Estimates for ideal, clean interfaces

ML-predicted r²SCAN+rVV10 predicts that hexagonal WB2(0001) deposited on hexagonal Mg(10-10) has a work per unit area to separate the interface into two free surfaces of 3.36 J/m².

ML-predicted r²SCAN+rVV10 predicts that the anti-CdI2-type Ta2C(0001)/Na(110) interface (remark: this method has passed no lab check, and failed one on pairs that react) has a reversible work per unit area to separate the interface into two free surfaces of 1.43 J/m².

ML-predicted r²SCAN+rVV10 gives F-43m GaP(100) on I4mm BaSrTi2O6(110) [perovskite (100)] a work per unit area to separate the interface into two free surfaces of 1.38 J/m².

ML-predicted r²SCAN+rVV10 gives R-3m PdCoO2(01-15) on P63mc CdS(0001)B (remark: this method failed a lab check: work of separation) a work per unit area to separate the interface into two free surfaces of 1.68 J/m².

ML-predicted r²SCAN+rVV10 predicts that Fm-3m PrH2(111) on I4/mcm CsN3(110) (remark: this method failed a lab check: work of separation) has a work per unit area to separate the interface into two free surfaces of 0.07 J/m².

ML-predicted r²SCAN+rVV10 predicts that orthorhombic RuP2(101) deposited on cubic InAs(110) has a work per unit area to separate the interface into two free surfaces of 1.44 J/m².

ML-predicted r²SCAN+rVV10 predicts that the wurtzite-type BeO(10−10)/Ga(010) interface (remark: this method failed a lab check: a work of adhesion's change between two substrates) has a reversible work per unit area to separate the interface into two free surfaces of 0.37 J/m².

ML-predicted r²SCAN+rVV10 gives the rhenium diboride-type ReB2(10−10)/Cr(110) interface (remark: this method has passed no lab check, and failed one on pairs that react) a reversible work per unit area to separate the interface into two free surfaces of 5.34 J/m².

ML-predicted r²SCAN+rVV10 gives Fd-3m SrPd2(110) on R-3c LaAlO3(01-12) (remark: this method failed a lab check: work of separation) a work per unit area to separate the interface into two free surfaces of 1.54 J/m².

ML-predicted r²SCAN+rVV10 gives hexagonal Ta3AlC2(0001) deposited on orthorhombic Bi2SiO5(110) (remark: this method failed a lab check: work of separation) a work per unit area to separate the interface into two free surfaces of 2.63 J/m².

ML-predicted r²SCAN+rVV10 gives cubic CoAl(110) deposited on cubic Nb3Sn(110) a work per unit area to separate the interface into two free surfaces of 3.89 J/m².

ML-predicted r²SCAN+rVV10 gives FeB-type TiB(101) deposited on tetragonal Cs2HgO2(110) (remark: this method failed a lab check: work of separation) a work per unit area to separate the interface into two free surfaces of 3.45 J/m².

ML-predicted r²SCAN+rVV10 predicts that cubic ZnSe(110) deposited on tetragonal AlInAs2(001) [zincblende (100)] has a work per unit area to separate the interface into two free surfaces of 0.52 J/m².

ML-predicted r²SCAN+rVV10 gives α-Ga(001) deposited on hexagonal Ti(10-11) a work per unit area to separate the interface into two free surfaces of 3.47 J/m².

ML-predicted r²SCAN+rVV10 predicts that Fm-3m TiC(100) on Pm-3m NiAl(110) has a work per unit area to separate the interface into two free surfaces of 2.48 J/m².

ML-predicted r²SCAN+rVV10 predicts that P63/mmc V2AlC(0001) on Cmcm Ca3VN3(001) (remark: this method failed a lab check: work of separation) has a work per unit area to separate the interface into two free surfaces of 2.42 J/m².